These calculated values have been blurred a little, so none is exact

approximate DFT-r2SCAN predicts that diffusion of the Mg_Ga-Va_Ga complex in β-gallia [#12] (-4 charge state) (remark: The guest and the vacancy have formal charges of one sign, so they may repel, and be kept together only by the definition) has an energy barrier for migration along [0 1 0] of 2.33 eV. approximate DFT-HSE06 predicts that Te incorporated on the As sublattice next to Be incorporated on the Ga sublattice in zinc-blende gallium monoarsenide [#216] has a binding energy Eb for n-type limit, EF = Ec (energy released on pairing) of 0.25 eV.